Values estimated by a neural network for known or invented materials (not simulated directly)

Formula  Theory  ρ_mass [g cm⁻³]
amorphous As41Ge19S24Se16  an ML model of a learned potential  3.87
glassy Sc0.46Al0.37Si0.17O1.585  an ML model of a learned potential  3.23
glassy Sr0.56Ta0.39Ti0.05O1.635  an ML model of a learned potential  5.53
glassy Sb32Se30Te38  an ML model of a learned potential  5.66
glassy Ge19Sb11Se10Te60  an ML model of a learned potential  5.39
glassy La0.61Si0.21Al0.18O1.605  an ML model of a learned potential  5.08
glassy Ge19Se61Te20  an ML model of a learned potential  4.38
glassy As17Ge7S16Sb37Se23  an ML model of a learned potential  4.90
amorphous Si72Ta28 oxide  an ML model of a learned potential  3.54
glassy SiSrOxNy (Si:Sr = 66:34, O:N = 60:40)  an ML model of a learned potential  3.40
amorphous Si45Mg36Al14Y5 oxide  an ML model of a learned potential  2.75
glassy Ge4Se77Si19  an ML model of a learned potential  3.45
glassy TaYLaOxNy (Ta:Y:La = 37:37:26, O:N = 92:8)  an ML model of a learned potential  6.09
glassy Si0.63Al0.37O1.815  an ML model of a learned potential  2.36
glassy Sb35Se7Si19Te39  an ML model of a learned potential  5.08
glassy As39Sb11Se19Te31  an ML model of a learned potential  5.12
glassy S0.75Si0.25  an ML model of a learned potential  1.79
glassy Sb25Se25Si6Te44  an ML model of a learned potential  5.31
glassy SiAlOxNy (Si:Al = 67:33, O:N = 93:7)  an ML model of a learned potential  2.43
amorphous Si74Y26 oxide  an ML model of a learned potential  2.95
glassy GeAlOxNy (Ge:Al = 66:34, O:N = 64:36)  an ML model of a learned potential  3.69
glassy As7Ge40S14Se39  an ML model of a learned potential  4.22
amorphous Si23Ge9S68  an ML model of a learned potential  1.79
glassy Si0.59Sc0.17Al0.13Ti0.11O1.85  an ML model of a learned potential  2.55